Estimated by a model fitted to DFT

compound & symmetry & system & functional & result \\
\hline
diamond & - & vacant C site with Ti occupying one C site as its nearest neighbour & ML-estimated HSE06 & complex binding energy, Ti_C(0) + v_C(-2) → Ti_C–v_C(-2) 9.08 eV \\
Hf0.5Zr0.5O2 in hafnia's polar orthorhombic form, with Hf and Zr in alternate (001) planes & - & Ag_Hf-Mg_Zr pair & estimated HSE06 & binding energy (positive if they attract) (Ag_Hf(-1) + Mg_Zr(-2) → Ag_Hf–Mg_Zr(-3)) 0.33 eV \\
4H-SiC & - & Ni_i defect immediately neighbouring Ag at a site normally held by Si & ML-estimated HSE06 & binding energy of the -2 complex 1.25 eV \\
InGaZnO4 & P2/m & vacancy left by a missing O atom adjacent to Ti at a site normally held by Zn, an ordered alloy & estimated HSE06 & binding energy of the neutral pair -0.23 eV \\
h-BN & - & one Ni atom in an interstitial position paired with the La_B substitutional defect at nearest-neighbour distance & estimated HSE06 & binding energy associated with La_B(0) + Ni_i(+1) → La_B–Ni_i(+1) 1.31 eV \\
bulk 2H-WS2 & - & substitutional Re on the W site directly beside substitutional Zn on the W site & estimated HSE06 & association energy for Re_W(+1) + Zn_W(-2) → Re_W–Zn_W(-1) 1.08 eV \\
Si-I & - & one Ge atom in place of a host Si atom as a nearest neighbour of a single Cl interstitial & estimated HSE06 & binding energy when E_F lies at the valence band's top -0.05 eV \\
rhombohedral LaAlO3 & R-3c & nearest-neighbour pair of Zr substituting for Al and Zn substituting for La & ML-HSE06 & neutral-state association energy 5.27 eV \\
cubic InP & F-43m & substitutional Lu on the In site with interstitial Mn as its nearest neighbour & surrogate HSE06 & energy lowering upon pairing, Lu_In(0) + Mn_i(+1) → Lu_In–Mn_i(+1) 0.2 eV \\
orthorhombic Si2N2O & - & P at a Si site next to Y in place of one Si atom & ML-HSE06 & defect-pair binding energy for P_Si(-3) + Y_Si(-1) → P_Si–Y_Si(-4) -1.07 eV \\
wurtzite GaN & - & interstitial N atom and one Sc atom in place of a host Ga atom on neighbouring sites & surrogate HSE06 & binding energy at E_F = the conduction band's bottom 0.68 eV \\
β-Ga2O3 & C2/m & nearest-neighbor pair of interstitial O and Y in place of one Ga atom & surrogate HSE06 & complex binding energy for total charge +1 0.37 eV \\
alpha-Al2O3 & R-3c & Ti_Al-Cu_i complex & surrogate HSE06 & pair binding energy at total charge +3 -0.78 eV \\
monoclinic HfO2 & P21/c & N_O-Ni_i complex & ML-estimated HSE06 & pair binding energy (N_O(+1) + Ni_i(+2) → N_O–Ni_i(+3)) 0.44 eV \\
3C-GaP & - & Te at a site normally held by P directly beside Al substituting for Ga & ML-estimated HSE06 & neutral complex dissociation energy 0.01 eV \\
2H-MoS2 & P63/mmc & single In atom replacing Mo next to a single C atom replacing S & estimated HSE06 & binding energy with the Fermi level at the valence band's top 0.46 eV \\